Machine-learning estimates, not calculations

We ran ML-estimated HSE06 on the Ba_Hf-Si_O complex in monoclinic HfO2 (remark: shallow levels aren't counted) and found that its E(-3/-4) − E_VBM is 4.33 eV.

When a complex of a C_i interstitial and interstitial H in 2H-WSe2 is calculated with surrogate HSE06 (remark: shallow levels aren't counted), the thermodynamic charge transition level (0/-1) from the valence band is 1 eV.

We ran ML-estimated HSE06 on substitutional Sn on the Si sublattice beside substitutional Sn on the Si sublattice in low quartz (SiO2) (remark: shallow levels aren't counted) and found that its ε(+1/0) − E_V is 0.06 eV.

We ran ML-HSE06 on As on Al's site next to Ga on Al's site in α-Al2O3 (remark: shallow levels aren't counted) and found that its position of the +1/0 level above the VBM is 3.86 eV.

We ran ML-HSE06 on the Al_Ga-Mo_Ga pair in wurtzite GaN (remark: shallow levels aren't counted) and found that its ε(+1/0) above the valence band maximum is 2.48 eV.

When Sn on Zr's site next to interstitial H in monoclinic ZrO2 (space group P21/c) is calculated with ML-estimated HSE06 (remark: shallow levels aren't counted), the position of the +1/-1 level above the VBM is 3.82 eV.

When a P atom occupying a Ge site paired with a Cr atom at an interstitial site in α-quartz GeO2 (space group P3121) is calculated with ML-estimated HSE06 (remark: shallow levels aren't counted), the E(+3/+2) − E_VBM is 2.3 eV.

We ran ML-HSE06 on the H_i-Mn_i pair in zinc-blende SiGe (an ordered alloy) (remark: shallow levels aren't counted) and found that its transition level above valence band (+1/0) is 0.56 eV.